Estimates for ideal, clean interfaces

surrogate r2SCAN+rVV10 gives the interface between Sr (001) and B-ended TaB2 (0001) (aluminium diboride type) (remark: this method has passed no lab check, and failed one on pairs that react) a work of separation of 2.36 J/m². surrogate r2SCAN+rVV10 predicts that cubic Ir (100) deposited on C49 ZrSi2 (001) has a work of separation of 5.08 J/m². surrogate r2SCAN+rVV10 gives Pm-3m ZrRh3(110) on Pnma YCrO3(001) (remark: this method failed a lab check: work of separation) a work of separation of 2.64 J/m². surrogate r2SCAN+rVV10 predicts that fcc Au (111) deposited on tetragonal CoSn2 (101) has a work of separation of 1.88 J/m².